Machine-learning estimates for materials that may not exist.

## CaCuSF (No. 129), Cu-site Zn (Zn_Cu)
ML-r2SCAN with HSE06 band edges results
remark: further charges may be stable
(0/-) level relative to the valence band maximum: 2.50 eV

## MgSiAsP (No. 9), Si-site Nb (Nb_Si)
ML-r2SCAN with HSE06 band edges results
remark: further charges may be stable
(0/-) level relative to the valence band maximum: 1.73 eV

## ordered Mg0.5Hg0.5Se (No. 156), Mg-site Co (Co_Mg)
ML-r2SCAN+rVV10 with HSE06 band edges results
remark: further charges may be stable
(0/-) level relative to the valence band maximum: 1.50 eV

## ordered Sn0.25Ge0.75Te (No. 44), Sn-site F (F_Sn)
ML-hybrid DFT (HSE06) results
remark: further charges may be stable
(0/-) level relative to the valence band maximum: 0.00 eV

## KPO2F2 (Pnma), Sr on K's site
ML-DD-RSH-CAM results
remark: further charges may be stable
(0/-) level relative to the valence band maximum: 9.34 eV

## Ga7AlO12 (P-1), Mg on Al's site
ML-hybrid DFT (HSE06) results
remark: further charges may be stable
(0/-) level relative to the valence band maximum: 0.66 eV

## Ge(SeO3)2 (No. 14), O-site N (N_O)
ML-hybrid DFT (HSE06) results
remark: further charges may be stable
(0/-) level relative to the valence band maximum: 2.53 eV

## Mo2WO9 (P3m1), interstitial H
ML-hybrid DFT (HSE06) results
remark: further charges may be stable
(0/-) level relative to the valence band maximum: 3.44 eV

## KIn5Se8 (P-42m), K vacancy
ML-r2SCAN+rVV10 with HSE06 band edges results
remark: further charges may be stable
(0/-) level relative to the valence band maximum: 0.38 eV

## Cu2InGaTe2Se2 (C2), Au on Te's site
ML-hybrid DFT (HSE06) results
remark: further charges may be stable
(0/-) level relative to the valence band maximum: 0.37 eV

## GeB4O7 (No. 31), Ge-site Sb (Sb_Ge)
ML-r2SCAN with HSE06 band edges results
remark: further charges may be stable
(0/-) level relative to the valence band maximum: 4.33 eV

## AgAlTeS (No. 24), Al-site Ni (Ni_Al)
ML-r2SCAN+rVV10 with HSE06 band edges results
remark: further charges may be stable
(0/-) level relative to the valence band maximum: 0.79 eV

## Ra3Ir(CN)3 (No. 176), C vacancy defect (Vac_C)
ML-hybrid DFT (HSE06) results
remark: further charges may be stable
(0/-) level relative to the valence band maximum: 0.58 eV

## BaGa2Ti2O8 (C2/c), interstitial O
ML-hybrid DFT (HSE06) results
remark: further charges may be stable
(0/-) level relative to the valence band maximum: 3.05 eV

## La2TePbO7 (No. 14), La-site Hf (Hf_La)
ML-r2SCAN with HSE06 band edges results
remark: further charges may be stable
(0/-) level relative to the valence band maximum: 2.75 eV

## GeMgO3 (R-3), Sm substituting for Ge
ML-hybrid DFT (HSE06) results
remark: further charges may be stable; 4f levels left out
(0/-) level relative to the valence band maximum: 1.36 eV